Predictions of a model fitted to DFT for real and hypothetical materials

ZnIn2S2Se2 in C2
functional: ML-r²SCAN
r2SCAN band gap without spin-orbit coupling: 1.61 eV

monoclinic C2H16B9N in P2_1, No. 4
functional: ML-r²SCAN
r2SCAN band gap without spin-orbit coupling: 3.73 eV

Cs5Li3SiTe2As5 in P1
functional: ML-r²SCAN
r2SCAN band gap without spin-orbit coupling: 0.95 eV

orthorhombic CuCoSnSe4 in Imma, No. 74
functional: ML-r²SCAN
r2SCAN band gap without spin-orbit coupling: 0.20 eV

monoclinic Tl4GeS4 in C2/c, No. 15
functional: ML-r²SCAN
r2SCAN band gap without spin-orbit coupling: 1.87 eV

rhombohedral Si3TiS8 in R-3m, No. 166
functional: ML-r²SCAN
r2SCAN band gap without spin-orbit coupling: 0.43 eV

AgCd2AlTe4 in I-42m
functional: ML-r²SCAN
r2SCAN band gap without spin-orbit coupling: 1.44 eV

orthorhombic NaHf2N3 in Cmcm, No. 63
functional: ML-r²SCAN
r2SCAN band gap without spin-orbit coupling: 1.16 eV